* amorphous Ga20Si10Ge18S37Se15: an ML model of a learned potential density 3.5 g/cm³
* glassy Sb14Si86: an ML model of a learned potential density 4.0 g/cm³
* glassy P17Sb23Se60: an ML model of a learned potential density 4.7 g/cm³
* amorphous Ge6Ga5Te89: an ML model of a learned potential density 5.6 g/cm³
* glassy Ta0.53Si0.47OxNy (N/(N+O) = 0.2): an ML model of a learned potential density 5.1 g/cm³
* amorphous Ge37Te48Se15: an ML model of a learned potential density 5.1 g/cm³
* glassy Al2O3-SiO2-Y2O3 (35.8 mol% Al2O3 and 10.2 mol% Y2O3, balance SiO2): an ML model of a learned potential density 3.0 g/cm³
* glassy Si0.8La0.15Mg0.05O1.875: an ML model of a learned potential density 2.9 g/cm³
* amorphous Si49Pt32Ti19 oxynitride with 21% N: an ML model of a learned potential density 3.9 g/cm³
* glassy Ta2O5-SiO2-Y2O3 (36.5 mol% Ta2O5 and 9.5 mol% Y2O3, balance SiO2): an ML model of a learned potential density 5.1 g/cm³
* glassy Al0.5Si0.44Y0.06OxNy (N/(N+O) = 0.24): an ML model of a learned potential density 2.9 g/cm³
* amorphous Se32Si6Te62: an ML model of a learned potential density 5.1 g/cm³